Mn3ZnCr3MoO16 [P2_1/c] by ML-r2SCAN+U -> phonon band centre 406 1/cm
ClI [C2/m] by ML-r2SCAN+rVV10 -> phonon band centre 113 1/cm
Pa3AlGa2Rh2Au [Cm] by ML-r2SCAN -> phonon band centre 131 1/cm
Mg2Pt3Ga5 [Ibam] by ML-r2SCAN -> phonon band centre 148 1/cm
Ta3Al3IrPt5 [Pnnm] by ML-r2SCAN -> phonon band centre 170 1/cm
LiBaAlO3 [P2_1/c] by ML-r2SCAN -> phonon band centre 370 1/cm
La3Ta2TiAl2Zn9 [P6_3/m] by ML-r2SCAN -> phonon band centre 144 1/cm
Ba2CrIrO6 [Fm-3m] by ML-r2SCAN -> phonon band centre 309 1/cm
BiAsSe [Pnma] by ML-r2SCAN+rVV10 -> phonon band centre 118 1/cm
Rb2Sc2NpSe6 [C2/m] by ML-r2SCAN+rVV10 -> phonon band centre 132 1/cm
ZnCeVF6 [P-31c] by ML-r2SCAN+U -> phonon band centre 236 1/cm
Sc2Tl3CoMo2N6O18 [R32] by ML-r2SCAN+U -> phonon band centre 440 1/cm